None of the values below was calculated or measured; each is a machine-learned estimate of what the named method would yield. Some random noise has been added.

The surrogate r2SCAN result for the dopant segregation energy (best interface site relative to the semiconductor interior, negative if the interface is preferred) of the Ti_i defect at the plane of contact between CuAl (relaxed from COD 9017528) and Si (111) (remark: an idealized interface) is -2.6 eV.
The surrogate r2SCAN interface segregation energy for one hydrogen atom in an interstitial position at an interface site in the W/Si (110) stack (remark: an idealized interface) is -1.27 eV.
Here the segregation energy (minimum dopant energy over interface sites minus its energy within the semiconductor) for lithium at an interstitial site at the interface of amorphous La0.8Si0.2O1.6 on Si (001) (remark: an idealized interface; a learned potential made the glass) is given by surrogate r2SCAN as about -0.4 eV.
The interface segregation energy for the sulfur-on-Si substitution where NiGe meets SiGe (001) (remark: an idealized interface), according to surrogate r2SCAN, is -2.1 eV.
In the case of antimony occupying one Si site at the interface between CaGe and Si (001) (remark: an idealized interface), the dopant segregation energy (positive if the dopant prefers the semiconductor interior to every interface site) from surrogate r2SCAN is about -2.2 eV.
For the energy of segregation (dopant at the optimal interface site minus dopant in the semiconductor) for the zinc-on-Si substitution at the buried interface of TaRu (relaxed from COD 1523017)-covered SiGe (001) (remark: an idealized interface), the surrogate r2SCAN value is about -0.92 eV.
As for the Zn_i defect placed at the Au-on-Si (111) interface (remark: an idealized interface), the interface segregation energy (lowest-energy interface site minus semiconductor bulk site) with surrogate r2SCAN comes out at about -2.6 eV.
For a system consisting of the Sb_Si substitutional defect at the interface of SiGe (001) with an overlayer of ZrGe2 (remark: an idealized interface), the surrogate r2SCAN segregation energy (energy change on moving the dopant from inside the semiconductor to its most stable interface site) is about -1.1 eV.
